Values estimated by a neural network for known or invented materials:

ML-r²SCAN run on Sc2PtPd4Ga (space group Pm, No. 6) finished: hyperbolic window width = 0.000 eV
ML-r²SCAN run on KRhAuP (space group P4/nmm) finished: 650 nm reflectance = 47.5 %
ML-r²SCAN run on Pd8InCu2 (space group Pc, No. 7) finished: formation energy per atom including spin-orbit coupling = -0.20 eV per atom
ML-r²SCAN run on Ba3LaIn4 (space group C2) finished: unscreened free-carrier plasma energy ħω_p = 1.91 eV